Machine-learning estimates, not calculations

* cubic Ag (110)/tetragonal Ga2AsP (112) [zincblende (110)] stack: estimated r2SCAN+rVV10 (remark: this method failed a lab check: work of separation) separation work 1.15 J/m^2
* N-terminated TaN (0001) (tungsten carbide structure)–Mg (0001) interface: estimated r2SCAN+rVV10 (remark: this method has passed no lab check, and failed one on pairs that react) ideal work of separation (W_sep) 4.37 J/m^2
* rhombohedral Cr2O3 (01-12)/orthorhombic Si2N2O (110) stack: estimated r2SCAN+rVV10 separation work 3.14 J/m^2
* cubic Au (111)/cubic Ni3Ge (111) stack: estimated r2SCAN+rVV10 separation work 2.78 J/m^2
* P63/mmc Hf2S(0001) on Fm-3m SnTe(111): estimated r2SCAN+rVV10 (remark: this method failed a lab check: work of separation) separation work 2.78 J/m^2
* cubic Cu (111)/trigonal SnSe2 (0001) stack: estimated r2SCAN+rVV10 (remark: this method failed a lab check: work of separation) separation work 1.4 J/m^2
* orthorhombic PtGe (001)/trigonal SrMg2Sb2 (0001) stack: estimated r2SCAN+rVV10 (remark: this method failed a lab check: work of separation) separation work 1.18 J/m^2
* P21212 Pd7Se4(110) on P63/mmc Ti3SiC2(0001): estimated r2SCAN+rVV10 separation work 4.49 J/m^2